Surrogate-model predictions

formula  space group  system  functional  remark  result
rutile TiO2  -  C_O-F_i pair  estimated HSE06  shallow levels aren't counted  ε(+5/+3) above the valence band maximum 1.98 eV
zinc-blende ZnS  -  Zn monovacancy immediately neighbouring Fe substituting for Zn  ML-estimated HSE06  shallow levels aren't counted  -1/-2 ionization level above the VBM 1.44 eV
wurtzite GaN  -  Zn on Ga's site next to interstitial Co  ML-estimated HSE06  -  binding energy (positive if they attract) (Zn_Ga(-1) + Co_i(+2) → Zn_Ga–Co_i(+1)) 1.41 eV
Ge  -  Co on Ge moving with a neighbouring V_Ge in the +1 charge state, diamond-cubic  ML-predicted r2SCAN  -  migration barrier 1.02 eV
rutile GeO2  -  substitutional Si on the O sublattice paired with Sn replacing a Ge atom  surrogate HSE06  -  binding energy for Si_O(-1) + Sn_Ge(0) → Si_O–Sn_Ge(-1) 0.1 eV
C  Fd-3m  single H interstitial immediately neighbouring a single P atom replacing C  surrogate HSE06  -  binding energy (positive if they attract) (Fermi level at mid-gap) 0.21 eV
monoclinic ZrO2  P21/c  substitutional S on the O sublattice next to a Cr atom at an interstitial site  estimated HSE06  -  binding energy (positive if they attract) (S_O(0) + Cr_i(-1) → S_O–Cr_i(-1)) 0.47 eV
Hf0.5Zr0.5O2 in hafnia's polar orthorhombic form, with Hf and Zr in alternate (001) planes  -  nearest-neighbor pair of interstitial Li and interstitial F  ML-estimated HSE06  shallow levels aren't counted  transition level above valence band (0/-2) 5.34 eV